Read every value below as a machine-learned estimate of what the stated method would give, not as a calculation or measurement. Some random noise has been added.

Result for a pair of adjacent defects in Ge (Fd-3m) comprising Sr occupying one Ge site and Sn substituting for Ge, ML-estimated HSE06 level, neutral-state binding energy: about 0.4 eV.
[ML-estimated HSE06] The neutral-pair binding energy (positive when the pair is more stable than its separate neutral parts) for a complex of an extra Zn atom between lattice sites and one Fe atom in an interstitial position at nearest-neighbour separation in silicon is about 1.0 eV.
Method: ML-estimated HSE06; property: complex binding energy (sum of the two neutral formation energies minus that of the neutral pair); structure: the nearest-neighbour configuration of one Pt atom in place of a host Si atom and an extra Na atom between lattice sites in Si; value: 1.54 eV.
As for C on a host lattice site and Ni at an interstitial site in adjacent positions in the Ge (Fd-3m) lattice, the pair dissociation energy (energy needed to split the neutral pair into isolated neutral defects) with ML-estimated HSE06 comes out at about -0.2 eV.
ML-estimated HSE06 capture energy (drop in energy on adding one neutral interstitial to the neutral cluster) for the vacancy-dopant cluster AsV in Ge after capturing an interstitial O atom: 1.6 eV.
For a system consisting of a monovacancy with one N and one B substituted in its first shell in Si (Fd-3m), the ML-estimated HSE06 total neutral-cluster binding energy is 2.8 eV.
For an extra Ni atom between lattice sites and a single Bi atom replacing Si side by side in SiGe, ordered as zinc blende (the real alloy is random), we find the ML-estimated HSE06 pair dissociation energy (energy needed to split the neutral pair into isolated neutral defects) to be 0.2 eV.
ML-estimated HSE06 pairwise binding energy for the nearest-neighbour pair of one Hf atom in place of a host Si atom and an interstitial Cr atom in SiGe (F-43m) (remark: all defects neutral): 1.17 eV.
Going by ML-estimated HSE06, the complex binding energy (sum of the two neutral formation energies minus that of the neutral pair) for an interstitial Fe atom with the Co interstitial as its nearest neighbour in silicon should be 1.3 eV.
If ML-estimated HSE06 is used for a substitutional Ni atom directly beside Sr occupying one Ge site in germanium, the resulting binding energy (neutral pair relative to its separate neutral parts, positive if bound) is 1.83 eV.
At the ML-estimated HSE06 level, the sequential binding energy (energy with which the preformed neutral cluster holds one further neutral interstitial) for a dopant-vacancy complex of composition B4V in Si after capturing an extra Zr atom between lattice sites is about 4.54 eV.
ML-estimated HSE06 | a defect pair in germanium with S on a host lattice site next to a substitutional Cd atom | pair dissociation energy (energy needed to split the neutral pair into isolated neutral defects) | about 2.01 eV
The short answer is that the ML-estimated HSE06 stepwise interstitial binding energy for an extra N atom between lattice sites bound to the SeV cluster in germanium (remark: all defects neutral) is 3.1 eV.
The binding energy (neutral pair relative to its separate neutral parts, positive if bound) for the B_i defect as a nearest neighbour of the Al-on-Si substitution in SiGe (F-43m), according to ML-estimated HSE06, is 1.6 eV.
System: a pair of adjacent defects in silicon comprising the Zn_i defect and Cu on a host lattice site; functional: ML-estimated HSE06; neutral binding energy (referenced to the two isolated neutral defects, positive if pairing is favoured): 2.16 eV.
[ML-estimated HSE06] The neutral-interstitial binding energy for Ge containing the H_i defect attached to the dopant-decorated vacancy Si2V is about 2.0 eV.
Density functional theory with ML-estimated HSE06 puts the neutral-pair binding energy for the 1NN complex of the Al-on-Si substitution with Ni substituting for Ge in SiGe (F-43m) at 0.0 eV.
